crystal & functional & remark & electron barrier [eV] \\
\hline
MoTe2(001) (P21/m)/ZnAl2Se4(100) (I-4) interface & ML-r²SCAN+rVV10 with HSE06 band edges & this method failed a lab check & 0.7 \\
Sb(0001) (R-3m)/MgO(100) (Fm-3m) interface & ML-r²SCAN+rVV10 with HSE06 band edges & this method failed a lab check & 4.5 \\
MoO2(100) (P42/mnm)/AlAsO4(01-12) (P3121) interface & ML-r²SCAN+rVV10 with HSE06 band edges & this method failed a lab check & 2.3 \\
TaO2(110) (P42/mnm)/YNiSb(110) (F-43m) interface & ML-r²SCAN+rVV10 with HSE06 band edges & this method failed a lab check & 0.3 \\